Estimates, from a fitted model

# ML-estimated Young modulus [gigapascals]; ML-estimated average atomic volume [Å³]
PbBiO(PO4) | 73 14.77
TbGaNi4Ru | 164 14.14
Ta0.8Bi0.2CuSeO | 106 15.87
LiGaSn | 71 21.1
CaBa3Ti4O12 | 196 12.48
Zr0.5Ta0.5C0.94 (Fm-3m) | 491 11.83
Mo2SnC | 202 14.44
LiB2 (P6/mmm) | 181 9.04
SrNiAs | 86 21.8
Mo0.99W0.01 (Im-3m) | 330 15.51
Al5Pd4Pt | 168 14.23
YbTiV | 66 20.8
Mg3W | 97 19.83
NbC0.435N0.435 | 444 11.02
MoPdPt | 302 14.78
Al0.8Co1.264In5.056W0.88 | 122 19.70
V0.57W0.43N1.03 | 443 9.40
Zr0.25Hf0.75C0.96 | 429 12.85
Cd0.76Mg0.24O3Ti | 175 11.47
FeAlNi2 (Fm-3m) | 145 11.95
Gd3Ta10Nb6 | 127 20.0
ZrNiGe | 224 15.57
Ce2Mg2TiPd | 55 24.2
Ti2SiC | 296 12.76
Zr0.9Y0.1CoSb | 197 18.62
Co7Si | 225 11.07
Mn3FeSi0.4Ge0.6 (P2_13) | 197 12.63
Ta0.97V0.03C | 513 10.97